Estimates, from a fitted model

The accepted ML-estimated polycrystalline bulk modulus of AlAuNd is 80 GPa.
The accepted ML-estimated shear modulus of Ga0.02Al0.98I3 is 4.2 GPa.
The accepted ML-estimated band gap of ordered Ba0.75Sr0.25Te is 3.40 eV.
The accepted ML-estimated thermal conductivity κ of Ti0.2Zr0.8SbCo (F-43m) is 11.9 W/mK.
The accepted ML-estimated band gap of Sr3YScS6 is 2.26 eV.
The accepted ML-estimated point of fusion of BaMg3F8 is 1400 K.
The accepted ML-estimated polycrystalline bulk modulus of Mg0.3Fe0.7O is 200 GPa.
The accepted ML-estimated band gap of SrAsNO2 is 4.98 eV.
The accepted ML-estimated band gap of DyV6Cd3AgO20 is 2.16 eV.
The accepted ML-estimated work function of La0.81Sr0.19B6 is 2.9 eV.
The accepted ML-estimated elastic constant C11 of MnSmNi4 is 136 gigapascals.
The accepted ML-estimated elastic constant C11 of Ge3Rh is 182 gigapascals.
The accepted ML-estimated shear modulus of ZnTiSr2N2 is 54 GPa.
The accepted ML-estimated thermal conductivity κ of KCaF3 is 3.06 W/mK.
The accepted ML-estimated band gap of KIn5S8 is 2.48 eV.
The accepted ML-estimated elastic constant c12 of MoHfFe is 143 GPa.